ZrHfRaBaN$_{4}$ (I-42m) by ML-r2SCAN+rVV10 → bulk elastic modulus 103 GPa
InAs0.375P0.625/In0.0625Al0.9375As on Al0.625Ga0.375As(110) by ML-HSE06 + spin-orbit coupling (remark: this method failed a lab check) → band offset VBM(InAs$_{0.375}$P$_{0.625}$) − VBM(In$_{0.0625}$Al$_{0.9375}$As) 0.5 eV
CoAl(110) [Pm-3m] on an Al$_{2}$SbP(100) [P-4m2] [zincblende (110)] substrate by ML-r2SCAN+rVV10 with HSE06 band edges (remark: this method failed a lab check) → φ$_{Bn}$ 0.4 eV
Zn4Se3S (Pmm2), interstitial Zn, in the growth that favours it most by ML-r2SCAN+rVV10 with HSE06 band edges (remark: further charges may be stable) → defect formation energy with E$_{F}$ halfway between the VBM and CBM 2.0 eV
CH$_{6}$ClN$_{2}$NaO$_{2}$ (Pmn2$_{1}$), (001) surface plane, from the bulk band edges by ML-DFT-HSE06 → VBM depth below vacuum 7.1 eV
Na$_{2}$AgCsTe$_{2}$ (C2/m) by ML-r2SCAN+rVV10 → effective mass of electrons 0.24 mₑ
Bi$_{2}$Te$_{2}$Se(0001) [R-3m]/ScAlN$_{2}$(010) [Pmc2$_{1}$] [wurtzite (10-10)] heterostructure by ML-r2SCAN+rVV10 with HSE06 band edges → band offset VBM(Bi$_{2}$Te$_{2}$Se) − VBM(ScAlN$_{2}$) 0.0 eV
amorphous Ga18Te62S20 by ML-r2SCAN+D3 (remark: a learned potential made the glass) → formation energy per atom (ΔE$_{f}$) -0.2 eV atom⁻¹
Ga$_{2}$AsSb(001) with a CuGa$_{2}$ overlayer by ML-r2SCAN with HSE06 band edges (remark: this method failed a lab check) → φ$_{Bn}$ 0.2 eV
Rh2GaAl8 (C2/m) by ML-r2SCAN, quasi-harmonic to first order → mean linear thermal expansion coefficient at room temperature from r2SCAN 12 ppm/K
CoTa$_{9}$Mg$_{2}$ (R-3m) by ML-DFT-r2SCAN → unscreened plasma frequency 3.0 eV
TbBS$_{3}$ (C2/m) by ML-DFT-r2SCAN → effective mass of electrons 0.8 mₑ
In$_{3}$Si$_{3}$S$_{7}$ (Pm-3m), T = 300 K by ML-r2SCAN+rVV10 → isotope-pure lattice thermal conductivity (LTC) 0.6 W m⁻¹ K⁻¹
Au(111) in contact with Na$_{2}$O(111) (antifluorite type) by ML-r2SCAN+rVV10 with HSE06 band edges → φ$_{Bn}$ 2.6 eV
Sc$_{5}$V$_{8}$As$_{10}$Ru$_{12}$ (P4$_{2}$/mnm) by ML-DFT-r2SCAN (remark: without LO-TO splitting) → highest-frequency Γ mode without LO–TO splitting 344 cm-1
P$_{3}$O (P-4m2) by ML-DFT-r2SCAN → average linear thermal expansivity at room temperature 12 ppm/K
amorphous Ta59Al25Zr16 oxynitride with 19% N by ML-r2SCAN+rVV10 (remark: a learned potential made the glass) → mass density 7.0 g/cm³
SrMgAs$_{2}$Se$_{6}$ homobilayer by ML-r2SCAN+rVV10 (remark: this method failed a lab check) → work of adhesion (W$_{ad}$) 0.26 J m⁻²
Si$_{10}$Sn$_{5}$W$_{14}$S$_{8}$ (Cc), neutral V$_\text{W}$ center, W-rich growth conditions by ML-DFT-r2SCAN → formation energy 2.0 eV
NpHTe (P3m1) by ML-r2SCAN+rVV10 → E$_{f}$ -1.1 eV atom⁻¹
Zn$_{17}$HfMg (R3m) by ML-DFT-r2SCAN → unscreened plasma frequency 4.2 eV
Nd$_{2}$BAlO$_{6}$ (P2$_{1}$/c), (11-2) surface plane by ML-DFT-r2SCAN (remark: 4f levels left out) → VBM depth below vacuum 6.4 eV
monolayer MoSi2N4 on Sn(101) by ML-r2SCAN+rVV10 with HSE06 band edges (remark: this method failed a lab check) → φ$_{Bn}$ 0.4 eV
Os$_{3}$SnIn$_{3}$Sr$_{8}$O$_{22}$ (P-31c) by ML-DFT-r2SCAN → effective mass of electrons 7 mₑ